Read every value below as a machine-learned estimate of what the stated method would give, not as a calculation or measurement. Some random noise has been added.

The ML-estimated HSE06 value of the binding energy (positive if they attract) (between neutral defects) for Be on Si's site next to interstitial F in diamond cubic Si (Fd-3m) is about 2.13 eV.
Using ML-estimated HSE06, we find that the total binding energy (neutral cluster relative to all its separate neutral parts, positive if bound) for a dopant-vacancy complex of composition BeBiV in diamond cubic Si (Fd-3m) is 3.7 eV.
For a nearest-neighbor Niᵢ–Crᵢ pair in zinc blende SiGe (ordered alloy phase), the ML-estimated HSE06 binding energy (positive if they attract) (between neutral defects) is 1.0 eV.
Modelling a Sb–Ca defect pair (SbSi–CaGe) in zinc-blende SiGe (F-43m, ordered alloy structure) with ML-estimated HSE06, one finds that the complex binding energy for neutral defects (isolated defects minus complex) is about 1.87 eV.
Density functional theory with ML-estimated HSE06 puts the binding energy Eb (isolated defects minus complex) for neutral pair from neutral constituents for interstitial Hf next to interstitial Sc in diamond cubic Si (Fd-3m) at 1.1 eV.
ML-estimated HSE06 predicts the pairing energy (isolated defects minus complex) for neutral defects for a bromine–copper defect pair (Br_Ge–Cu_Ge) in zinc-blende SiGe (modeled as an ordered alloy) to be about 2.4 eV.
Checked the ML-estimated HSE06 binding energy (positive if they attract) (between neutral defects) for the (Fe_{i}–Pd_{Si}) defect complex in zinc-blende Si0.5Ge0.5 (ordered mixed crystal) and got 1.83 eV.
Our ML-estimated HSE06 estimate of the association energy (neutral defects, positive = bound) for the Sc interstitial adjacent to the Pt interstitial in diamond cubic Si (Fd-3m, cubic) is about 1.2 eV.
The ML-estimated HSE06 data give the pair binding energy (neutral pair from neutral constituents, energy cost of separating the pair) for a substitutional Zr dopant adjacent to a substitutional Al dopant in Si as 0.61 eV.
The entry for Sb on Si's site next to interstitial Na in diamond cubic Si (Fd-3m) records the ML-estimated HSE06 pair binding energy (positive means attraction) for neutral pair from neutral constituents as about 0.5 eV.
Turning to the Sn–Al complex (Sn_{Ge}–Al_{Ge}) in α-Ge, the ML-estimated HSE06 association energy for neutral pair from neutral constituents (positive = bound) amounts to 0.1 eV.
